Estimates from a network trained on simulations:

| Compound | Space group | Method | Result |
|---|---|---|---|
| BaLiTiS₃ | Cmcm | ML-r2SCAN | bulk modulus K 54 GPa |
| Sr₃MgAl₃Pd₉(0001) slab | P6₃/mmc | ML-r2SCAN | surface formation energy 1.07 J m-2 |
| Rb₂NaZn₂F₇ | I4/mmm | ML-r2SCAN | E_f -2.81 eV atom⁻¹ |
| Ba₃Cr₂Pb₃S₁₀ | Fmmm | ML-r²SCAN+rVV10 | bulk modulus K 45.8 GPa |